Machine-learning estimates, not calculations

diamond cubic Si [Fd-3m], O on Si's site next to interstitial Be by ML-estimated hybrid DFT (HSE06) → E_b for neutral defects (isolated defects minus complex) 1.9 eV